Machine-learning estimates for known or invented materials (not simulated directly).

We ran ML-r2SCAN+rVV10 on CrY5Si2Te11S (P-1) (at 300 K) and found that its lattice thermal conductivity κL is 0.99 W/(m K).

We ran ML-r2SCAN+U on PdBaTb2O6 (P21/c) (at 300 K) and found that its lattice thermal conductivity κL is 2.59 W/(m K).

We ran ML-r2SCAN+rVV10 on CaGaAlS4 (P4/nbm) (at 300 K) and found that its lattice thermal conductivity κL is 3.45 W/(m K).

We ran ML-DFT (r2SCAN) on WCa2O3F4 (Cc) (at 300 K) and found that its lattice thermal conductivity κL is 1.73 W/(m K).

We ran ML-r2SCAN+U on ErGe2O5 (Pbam) (at 300 K) and found that its lattice thermal conductivity κL is 6.4 W/(m K).

We ran ML-r2SCAN+U on Fe4CaRaO7 (Cc) (at 300 K) and found that its lattice thermal conductivity κL is 1.31 W/(m K).

We ran ML-r2SCAN+U on WVCoO6 (P42nm) (at 300 K) and found that its lattice thermal conductivity κL is 5.3 W/(m K).

We ran ML-DFT (r2SCAN) on Ba2BiRuO6 (P21/c) (at 300 K) and found that its lattice thermal conductivity κL is 1.15 W/(m K).

When Ba2ZnSbAs (P21/m) (at 300 K) is calculated with ML-r2SCAN+rVV10, the lattice thermal conductivity κL is 1.44 W/(m K).

We ran ML-DFT (r2SCAN) on scandium(III) molybdate (C2/c) (at 300 K) and found that its lattice thermal conductivity κL is 1.63 W/(m K).

We ran ML-DFT (r2SCAN) on WSnZnO6 (Pbcn) (at 300 K) and found that its lattice thermal conductivity κL is 3.6 W/(m K).

When In2MgRb3As5S4O9 (R3m) (at 300 K) is calculated with ML-DFT (r2SCAN), the lattice thermal conductivity κL is 0.96 W/(m K).

When ZnMgTe2 (P3m1) (at 300 K) is calculated with ML-DFT (r2SCAN), the lattice thermal conductivity κL is 9.4 W/(m K).

When copper(II) titanate (R-3) (at 300 K) is calculated with ML-DFT (r2SCAN), the lattice thermal conductivity κL is 6.6 W/(m K).

When HfSi23O48 (C2/m) (at 300 K) is calculated with ML-DFT (r2SCAN), the lattice thermal conductivity κL is 5.3 W/(m K).

When Zn2BaP2 (P-3m1) (at 300 K) is calculated with ML-DFT (r2SCAN), the lattice thermal conductivity κL is 6.0 W/(m K).

We ran ML-r2SCAN+rVV10 on CuNa2AsS4 (Pc) (at 300 K) and found that its lattice thermal conductivity κL is 0.81 W/(m K).

We ran ML-DFT (r2SCAN) on Ge6O (P-31m) (at 300 K) and found that its lattice thermal conductivity κL is 18.3 W/(m K).

When AgAs3O9 (C2221) (at 300 K) is calculated with ML-DFT (r2SCAN), the lattice thermal conductivity κL is 2.43 W/(m K).

When SrBa3F8 (I4/mmm) (at 300 K) is calculated with ML-DFT (r2SCAN), the lattice thermal conductivity κL is 4.8 W/(m K).

When CdAsO3Cl (Pnma) (at 300 K) is calculated with ML-DFT (r2SCAN), the lattice thermal conductivity κL is 1.40 W/(m K).

We ran ML-DFT (r2SCAN) on TaInSr4O8 (Cmmm) (at 300 K) and found that its lattice thermal conductivity κL is 1.95 W/(m K).

When SrFeP2O8 (C2/m) (at 300 K) is calculated with ML-r2SCAN+U, the lattice thermal conductivity κL is 2.46 W/(m K).

We ran ML-r2SCAN+rVV10 on C8H4CuN4NiTe4 (P42/mmc) (at 300 K) and found that its lattice thermal conductivity κL is 1.81 W/(m K).

We ran ML-DFT (r2SCAN) on OsLaSr2O6 (Fm-3m) (at 300 K) and found that its lattice thermal conductivity κL is 2.19 W/(m K).

We ran ML-DFT (r2SCAN) on InSn4P6O24 (P-1) (at 300 K) and found that its lattice thermal conductivity κL is 1.81 W/(m K).

We ran ML-r2SCAN+U on cobalt blue (CoAl2O4) (at 300 K) and found that its lattice thermal conductivity κL is 31.2 W/(m K).

We ran ML-DFT (r2SCAN) on Zn2OTe (I-42d) (at 300 K) and found that its lattice thermal conductivity κL is 6.9 W/(m K).

When Cu2SiS3 (Cmc21) (at 300 K) is calculated with ML-DFT (r2SCAN), the lattice thermal conductivity κL is 6.1 W/(m K).

When AgLaSnS4 (Imma) (at 300 K) is calculated with ML-r2SCAN+rVV10, the lattice thermal conductivity κL is 1.34 W/(m K).

When TlCdPSe (R3m) (at 300 K) is calculated with ML-r2SCAN+rVV10, the lattice thermal conductivity κL is 4.4 W/(m K).

We ran ML-DFT (r2SCAN) on MgPtSiO5 (Cc) (at 300 K) and found that its lattice thermal conductivity κL is 11.2 W/(m K).